Machine-learning estimates, not calculations

{"compound": "nickel(II) sulfide (02-21)/PrHg(110)", "method": "ML-r²SCAN+rVV10", "interfacial work of separation [J m-2]": 2.5}
{"compound": "Ca3BiN(100)/osmium monosilicide (100)", "method": "ML-r²SCAN+rVV10", "interfacial work of separation [J m-2]": 2.5}
{"compound": "scandium dodecaboride (111)/Ti2GaC(0001)", "method": "ML-r²SCAN+rVV10", "interfacial work of separation [J m-2]": 8.4}
{"compound": "LiGa(111)/bismuth ruthenate (111)", "method": "ML-r²SCAN+rVV10", "interfacial work of separation [J m-2]": 1.9}
{"compound": "P-421m BaS3(001) on F-43m InSb(100)", "method": "ML-r²SCAN+rVV10", "interfacial work of separation [J m-2]": 0.6}
{"compound": "Nb3Au(100)/potassium(100)", "method": "ML-r²SCAN+rVV10", "interfacial work of separation [J m-2]": 1.2}
{"compound": "RbNdSe2(10-11)/strontium sulfide (100)", "method": "ML-r²SCAN+rVV10", "interfacial work of separation [J m-2]": 0.3}
{"compound": "Ni5Ge3(100)/chromium(100)", "method": "ML-r²SCAN+rVV10", "interfacial work of separation [J m-2]": 3.9}
{"compound": "PdCoO2(01-12)/MgPSe3(0001)", "method": "ML-r²SCAN+rVV10", "remark": "this method failed a lab check: work of separation", "interfacial work of separation [J m-2]": 0.6}
{"compound": "titanium digermanide (111)/Ti3AlC(110)", "method": "ML-r²SCAN+rVV10", "interfacial work of separation [J m-2]": 4.1}
{"compound": "sodium iodide (100)/6H silicon carbide (0001)B", "method": "ML-r²SCAN+rVV10", "interfacial work of separation [J m-2]": 0.7}
{"compound": "Im-3m Ir3Ge7(100) on P63/mmc Cd(10-11)", "method": "ML-r²SCAN+rVV10", "interfacial work of separation [J m-2]": 1.5}